Estimated by a model fitted to DFT

ML-estimated HSE06 run on 3C-SiC, Ag on C's site next to Ca on Si's site (remark: shallow levels aren't counted) finished: ε(+1/0) above the valence band maximum = 0.97 eV